Estimated by a model fitted to DFT

Formula & Symmetry & Case & Method & Result \\
\hline
θ-Al$_{2}$O$_{3}$ & C2/m & Ge replacing Al paired with Si replacing Al & estimated HSE & binding energy for Fermi level in the middle of the gap (isolated defects minus complex) -0.54 eV \\
hexagonal La$_{2}$O$_{3}$ & - & Cl replacing O paired with Na replacing La & ML-predicted HSE & binding energy for neutral pair from neutral constituents (isolated defects minus complex) 4.69 eV \\
rutile SnO$_{2}$ & - & Ca replacing Sn paired with Si replacing Sn & estimated HSE & binding energy for neutral pair from neutral constituents (isolated defects minus complex) 1.09 eV \\
AlN & - & Mg replacing Al paired with W replacing Al & ML-HSE & binding energy for (Mg$_{\mathrm{Al}}$–W$_{\mathrm{Al}}$)$^{••}$ formed from Mg$_{\mathrm{Al}}$′ + W$_{\mathrm{Al}}^{•••}$ (isolated defects minus complex) 1.47 eV \\
CuAu-type In$_{0.5}$Ga$_{0.5}$As & - & Cu replacing In paired with S replacing As, an ordered alloy & ML-estimated HSE & binding energy for neutral pair from neutral constituents (isolated defects minus complex) 1.1 eV \\
Cu$_{2}$O & Pn$\bar{3}$m & Cl replacing O paired with K in an interstitial position & ML-HSE & binding energy for neutral pair from neutral constituents (isolated defects minus complex) 1.54 eV \\
Si & - & Cr in an interstitial position paired with vanadium in an interstitial position & ML-estimated HSE & binding energy for (Cr$_{\mathrm{i}}$–vanadium$_{\mathrm{i}}$)$^{••}$ formed from Cr$_{\mathrm{i}}^{•}$ + vanadium$_{\mathrm{i}}^{•}$ (isolated defects minus complex) 0.33 eV \\
4H-SiC & P6$_{3}$mc & Ga replacing Si paired with Sn replacing C & ML-HSE & binding energy for (Ga$_{\mathrm{Si}}$–Sn$_{\mathrm{C}}$)′ formed from Ga$_{\mathrm{Si}}$′ + Sn$_{\mathrm{C}}^{×}$ (isolated defects minus complex) -0.17 eV \\
monoclinic ZrO$_{2}$ & - & N replacing O paired with a Zr-site vacancy & ML-estimated HSE & binding energy for (N$_{\mathrm{O}}$–V$_{\mathrm{Zr}}$)′′′′′ formed from N$_{\mathrm{O}}$′ + V$_{\mathrm{Zr}}$′′′′ (isolated defects minus complex) -0.85 eV \\
cubic diamond (C) & - & substitutional B paired with the vacancy & surrogate HSE & binding energy for (B$_{\mathrm{C}}$–V$_{\mathrm{C}}$)$^{×}$ formed from B$_{\mathrm{C}}$′ + V$_{\mathrm{C}}^{•}$ (isolated defects minus complex) 3.13 eV \\
bixbyite In$_{2}$O$_{3}$ & Ia$\bar{3}$ & S replacing O paired with Ti replacing In & ML-predicted HSE & binding energy for (S$_{\mathrm{O}}$–Ti$_{\mathrm{In}}$)$^{•••}$ formed from S$_{\mathrm{O}}^{••}$ + Ti$_{\mathrm{In}}^{•}$ (isolated defects minus complex) -0.32 eV \\
InGaZnO$_{4}$ & P2/m & Al replacing Ga paired with Ge replacing Ga, an ordered alloy & estimated HSE & binding energy for Fermi level at the valence band maximum (isolated defects minus complex) 0 eV \\
fluorite CaF$_{2}$ & - & Al replacing Ca paired with In replacing Ca & ML-predicted HSE & binding energy for neutral pair from neutral constituents (isolated defects minus complex) 2 eV \\
α-quartz SiO$_{2}$ & P3$_{2}$21 & I replacing O paired with Y replacing Si & surrogate HSE & binding energy for (I$_{\mathrm{O}}$–Y$_{\mathrm{Si}}$)′ formed from I$_{\mathrm{O}}^{×}$ + Y$_{\mathrm{Si}}$′ (isolated defects minus complex) 1.12 eV \\
baddeleyite-type HfO$_{2}$ & - & Mn replacing Hf paired with an O-site vacancy & ML-estimated HSE & binding energy for (Mn$_{\mathrm{Hf}}$–V$_{\mathrm{O}}$)′ formed from Mn$_{\mathrm{Hf}}$′′ + V$_{\mathrm{O}}^{•}$ (isolated defects minus complex) 1.35 eV \\
ceria (CeO$_{2}$) & - & Li replacing Ce paired with W replacing Ce & surrogate HSE & binding energy for neutral pair from neutral constituents (isolated defects minus complex) 4.35 eV \\